Surrogate-model predictions

- cubic Y2O3 [Ia-3], Ti on Y's site next to Ti on Y's site: estimated HSE06 pair binding energy (> 0 is attractive) for Ti_Y (q = +1) + Ti_Y (q = +1) → (Ti_Y-Ti_Y) (q = +2) 0.2 eV
- bixbyite In₂O₃ [Ia3̄], pair made of In-site Mo and In-site Mo (MoIn–MoIn): surrogate HSE06 (remark: shallow levels aren't counted) ε(+4/+5) − Ev 0.84 eV
- SiO2 [P3221], Te migration by the interstitial mechanism, α-quartz, charge +2: ML-predicted r²SCAN migration barrier 0.61 eV
- 2H-WSe₂, pair made of W-site Ga and Se-site Ga (GaW–GaSe): estimated HSE06 pair binding energy (> 0 is attractive) for Ga_Se (q = -1) + Ga_W (q = -1) → (Ga_Se-Ga_W) (q = -2) 0.67 eV
- Ge, pair made of the O interstitial and a substitutional Cr dopant (Oᵢ–Cr_Ge): ML-estimated HSE06 pair binding energy (> 0 is attractive) for Cr_Ge (q = 0) + Oᵢ (q = 0) → (Cr_Ge-Oᵢ) (q = 0) 0.38 eV
- beta-SiC, pair made of C-site Cl and C-site Cl (ClC–ClC): ML-estimated HSE06 pair binding energy (> 0 is attractive) for Cl_C (q = +1) + Cl_C (q = +1) + e⁻ → (Cl_C-Cl_C) (q = +1) 0.45 eV
- InP, pair made of a missing P atom and In-site Ge (VP–GeIn): surrogate HSE06 pair binding energy (> 0 is attractive) for EF = Ev + Eg/2 -0.08 eV
- cubic Sc₂O₃, pair made of the H interstitial and Sc-site Ti (Hᵢ–Ti_Sc): surrogate HSE06 (remark: shallow levels aren't counted) ε(0/+2) − Ev 3.35 eV
- Si, pair made of the vanadium interstitial and a substitutional Cu dopant: surrogate HSE06 pair binding energy (> 0 is attractive) for Cu_Si (q = 0) + vanadiumᵢ (q = +1) → (Cu_Si-vanadiumᵢ) (q = +1) 1.64 eV
- polar orthorhombic HfO₂ [Pca2₁], pair made of O-site I and Hf-site B (IO–BHf): surrogate HSE06 pair binding energy (> 0 is attractive) for B_Hf (q = -1) + I_O (q = -1) → (B_Hf-I_O) (q = -2) 2.34 eV
- ZnSe, Y hopping between interstitial positions, 3+ charge state: ML-predicted r²SCAN migration barrier 1.39 eV
- rutile TiO₂, pair made of Ti-site Sr and Ti-site In (SrTi–InTi): estimated HSE06 pair binding energy (> 0 is attractive) for In_Ti (q = -1) + Sr_Ti (q = -2) → (In_Ti-Sr_Ti) (q = -3) -0.16 eV